Surrogate-model predictions

formula  system  functional  result
monoclinic HfO2  Ta occupying one Hf site directly beside one Ni atom in an interstitial position  ML-estimated HSE06  reaction energy gain for Ta_Hf(-1) + Ni_i(0) → Ta_Hf–Ni_i(-1) 0.58 eV
β-Ga2O3  interstitial gallium beside magnesium on the gallium site  ML-estimated HSE06  pair binding energy for a Fermi level at the conduction band's bottom 0.77 eV